Estimates from a network trained on simulations (not simulated directly)

When the (10-10) surface of CaPtP in P63/mmc is calculated with ML-r2SCAN+rVV10, the surface energy is 1.46 J/m2.
When antisite Ag on the Ba sublattice (Ag_Ba) in orthorhombic Ag4Y4CaBa3Te12 in Cmcm (at the defect's most favorable μ limit) is calculated with ML-r2SCAN+rVV10 with HSE06 band edges (remark: further charges may be stable), the formation energy with Fermi level in mid gap is 0.51 eV.